Approximate values: calculated results with some random noise added.

Our approximate r²SCAN estimate of the upper bound on the 3D migration barrier for vacancy-mediated sulfur diffusion on the oxygen sublattice in α-quartz germanium(IV) oxide (+2 charge state) is about 3.15 eV.
Note that the approximate HSE E$_{b}$ (neutral pair from neutral constituents, > 0 is attractive) for the vacancy–silicon complex (V$_{Ge}$–Si$_{Ge}$) in hexagonal germanium(IV) oxide (remark: Si_Ge–v_Ge(0) has rearranged away from the named sites; the host may rearrange around Si_Ge–v_Ge(0); Si_Ge–v_Ge can rearrange into a lower defect; v_Ge can rearrange into a lower defect) is 0.59 eV.
The approximate HSE data give the E$_{b}$ (Fermi level at the valence band maximum, > 0 is attractive) for the silicon–gallium complex (Si$_{i}$–Ga$_{Si}$) in c-elemental silicon (remark: Ga_Si–Si_i(+1) has rearranged away from the named sites) as about 1.5 eV.
In this work, the energy with respect to the main interfacial site when replacing Si in the silicon interior for substitutional P on Ge or Si sites at the Ge/Si(111) interface (1.95×10¹⁴/cm²) at the approximate r²SCAN level is about 0.0 eV.
For a system consisting of R-3c LaAlO3(01-12) on I4/mmm SrO2(001), the approximate r2SCAN+rVV10 separation work is about 1.0 J/m^2.
In the approximate r2SCAN+rVV10 with HSE06 band edges description of the 2D heterostructure tin diselenide/bismuth tellurochloride, the barrier height for electrons going from BiTeCl to SnSe$_{2}$ is about 0.13 eV.
Applied to substitutional N on Ge or Si sites at the Ge/Si(110) interface (1.59×10¹⁴/cm²) (remark: another sort of site lies lower), approximate r²SCAN gives the solute segregation energy ΔE$_{seg}$ referenced to a bulk-like site in Si as -0.21 eV.
For the S-doped Mo Σ3(112) GB (substitution at the open site, 2-fold cell), approximate r2SCAN (VASP, on a learned potential's structure, cutoff ev: 450, mesh ang: 32, semicore: True) gives the per-defect segregation energy as about -0.78 eV.
Using approximate HSE, we find that the barrier height for electrons going from Ge to GaAs for the interface of GaAs on Ge(110) is about -0.02 eV.
The approximate HSE value of the transition level ε(0/+1) measured down from the CBM for a sulfur atom occupying a carbon lattice site (S$_{C}$) in 4H-carborundum is about -0.09 eV.
Q: What is the approximate HSE relative solute energy in bulk Si$_{0.75}$Ge$_{0.25}$ (solute in bulk Si taken as zero) for lead substituted for germanium or silicon at the interface of Si$_{0.75}$Ge$_{0.25}$ grown on Si(001) (1.69×10¹⁴/cm²) (remark: the alloy is an ordered stand-in)? A: 0.01 eV.
Entry for C in place of Ge or Si at the interface of Ge on Si0.25Ge0.75(001) (0.79×10¹⁴ per cm²) (remark: the alloy is an ordered stand-in): approximate r²SCAN interface segregation energy with respect to a bulk-like site in Si$_{0.25}$Ge$_{0.75}$ = about -0.05 eV.
For Si on In's site next to a vacancy of In in CuAu-I ordered InGaAs2 (P-4m2, an ordered alloy), approximate r²SCAN gives the transition level ε(-2/-1) measured from the VBM as 0.4 eV.
The approximate HSE number for the transition level ε(-2/0) measured from the VBM of the fluorine–fluorine complex (F$_{i}$–F$_{i}$) in indium gallium zinc oxide (InGaZnO$_{4}$) (#10, chemically ordered alloy) is 1.39 eV.
For Sb for Ge in the film (site 1, with 1 Ti and 4 Ge as neighbours) at a contact of amorphous Ti0.33(Si,Ge)0.67 on Si0.5Ge0.5, sample 2, the approximate HSE06 + SOC impurity segregation energy from the bulk is about -1.35 eV.
Our approximate r2SCAN+rVV10 with HSE06 band edges estimate of the barrier height for electrons going from GeSe to MoSe$_{2}$ for MoSe2 on GeSe is -0.30 eV.
